Machine-learning estimates, not calculations

orthorhombic Ru₄Si₃ (010)/TaN (112̄0) [P6̄m2] interface
functional: estimated r2SCAN+rVV10
work of separation: 3.55 J/m²

P213 PtAl(110) on F-43m InP(110)
functional: estimated r2SCAN+rVV10
remark: this method failed a lab check: work of separation
work of separation: 1.81 J/m²

hexagonal Ta₃AlC₂ (0001)/monoclinic In₂Ge₂O₇ (110) interface
functional: estimated r2SCAN+rVV10
remark: this method failed a lab check: work of separation
work of separation: 3.27 J/m²

hexagonal V₂AlC (0001)/orthorhombic Y₄C₅ (010) interface
functional: estimated r2SCAN+rVV10
work of separation: 4.64 J/m²

cubic AuZn (111)/rhombohedral Bi₂Te₂Se (0001) interface
functional: estimated r2SCAN+rVV10
remark: this method failed a lab check: work of separation
work of separation: 0.79 J/m²

B1 NdTe (100)/orthorhombic ScGe (111) interface
functional: estimated r2SCAN+rVV10
work of separation: 1.12 J/m²

orthorhombic YSi (111)/tetragonal NbTe₄ (110) interface
functional: estimated r2SCAN+rVV10
work of separation: 1.24 J/m²

body-centered cubic Nb (110)/TaN (101̄0) [P6̄2m] interface
functional: estimated r2SCAN+rVV10
work of separation: 5.1 J/m²

P4/mmm TiAl(001) on P63/mcm Y5Ge3(10-10)
functional: estimated r2SCAN+rVV10
work of separation: 3.3 J/m²

orthorhombic Nb₅B₆ (010)/rhombohedral NaScO₂ (0001) interface
functional: estimated r2SCAN+rVV10
remark: this method failed a lab check: work of separation
work of separation: 0.48 J/m²

monoclinic HfZrO₄ (001) [ferroelectric hafnia (100)]/orthorhombic Ca₂Si (001) interface
functional: estimated r2SCAN+rVV10
work of separation: 1.31 J/m²

tetragonal TaO₂ (110)/H-phase Ti₂AlN (101̄0) interface
functional: estimated r2SCAN+rVV10
work of separation: 1.63 J/m²

Y (0001)/IrSi (011) (MnP structure)
functional: estimated r2SCAN+rVV10
remark: this method has passed no lab check, and failed one on pairs that react
work of separation: 3.89 J/m²

B2 SmRh (110)/rhombohedral Pt₂Te₃ (0001) interface
functional: estimated r2SCAN+rVV10
work of separation: 1.62 J/m²

Fd-3m LiZn(111) on P-3m1 SiTe2(01-11)
functional: estimated r2SCAN+rVV10
work of separation: 1.28 J/m²

hexagonal ScB₂ (112̄0)/t-ZrO₂ (100) interface
functional: estimated r2SCAN+rVV10
remark: this method failed a lab check: work of separation
work of separation: 3.01 J/m²